Rough figures, taken from calculations and perturbed at random

We ran approximate HSE06 on a pair made of O-site N and O-site C (NO–CO) in ordered Hf₀.₅Zr₀.₅O₂ (Pc) (atomically ordered alloy) (remark: a level of C_O–N_O may be missing) and found that its transition level ε(1+/0) measured from the VBM is 3.83 eV.
When F on O's site next to N on O's site in bixbyite In2O3 (Ia-3) is calculated with approximate HSE06, the association energy for F_O (q = +1) + N_O (q = -1) ⇌ (F_O-N_O) (q = 0) (positive if bound) is 1.02 eV.
When diffusion of the Fe_Ga-Va_Ga complex in gallium(III) arsenide (GaAs) (q = -3, unpaired electrons: 5) is calculated with approximate r2SCAN, the Em (3D) is 2.29 eV.
We ran approximate HSE06 on a pair made of a vacant O site and Hf-site Nb (VO–NbHf) in baddeleyite-type hafnium dioxide and found that its association energy for Nb_Hf (q = 0) + Va_O (q = 0) ⇌ (Nb_Hf-Va_O) (q = 0) (positive if bound) is 0.38 eV.
When interstitial Pt diffusion in corundum aluminium oxide (q = 0) is calculated with approximate r2SCAN (remark: r2SCAN's barrier changed by +0.32 eV from the smaller supercell to the larger, so it may not be converged in the cell's size), the Em (3D) is 1.2 eV.
We ran approximate HSE06 on interstitial Mg diffusion in 3C-silicon carbide (q = +2) and found that its Em (3D) is 2.91 eV.
When a pair made of B-site Si and an As-on-B antisite defect (SiB–AsB) in cubic boron arsenide is calculated with approximate HSE06, the association energy for As_B (q = 0) + Si_B (q = +1) + 2 e⁻ ⇌ (As_B-Si_B) (q = -1) (positive if bound) is 0.76 eV.
We ran approximate HSE06 on a pair made of an interstitial Cu atom and Si-site C (Cuᵢ–C_Si) in alpha-quartz silicon dioxide (P3₂21) (remark: C_Si–Cu_i(-3) can rearrange into a lower defect; the host may rearrange around C_Si–Cu_i(-3); some electrons of C_Si–Cu_i(-3) may be the host's own; C_Si–Cu_i(-3) may not be converged; C_Si–Cu_i can rearrange into a lower defect; some electrons of C_Si(-2) may be the host's own; the host may rearrange around C_Si(-2); the host may rearrange around Cu_i(-1)) and found that its association energy for C_Si (q = -2) + Cuᵢ (q = -1) ⇌ (C_Si-Cuᵢ) (q = -3) (positive if bound) is 1.99 eV.
When a pair made of an interstitial O atom and substitutional Te (Oᵢ–Te_Si) in silicon (Si) is calculated with approximate HSE06, the association energy for Te_Si (q = +1) + Oᵢ (q = 0) ⇌ (Te_Si-Oᵢ) (q = +1) (positive if bound) is -0.12 eV.
We ran approximate HSE06 on a pair made of a vacant Si site and an O-on-N antisite defect (VSi–ON) in disilicon dinitride oxide (Si₂N₂O) (Cmc2₁) (remark: O_N–v_Si(-3) may not be converged; O_N–v_Si can rearrange into a lower defect; v_Si(-4) may not be converged; v_Si can rearrange into a lower defect) and found that its association energy for O_N (q = +1) + Va_Si (q = -4) ⇌ (O_N-Va_Si) (q = -3) (positive if bound) is 5.28 eV.
When a pair made of an interstitial F atom and N-site P (Fᵢ–P_N) in gallium(III) nitride (GaN) is calculated with approximate HSE06 (remark: F_i can rearrange into a lower defect), the association energy for Fermi energy at mid-gap (positive if bound) is -0.25 eV.
When As on Si's site next to a vacancy of Si in zinc-blende SiGe (F-43m) (an ordered alloy) is calculated with approximate HSE06 (remark: As_Si–v_Si(-1) can rearrange into a lower defect), the association energy for As_Si (q = +1) + Va_Si (q = -2) ⇌ (As_Si-Va_Si) (q = -1) (positive if bound) is 0.69 eV.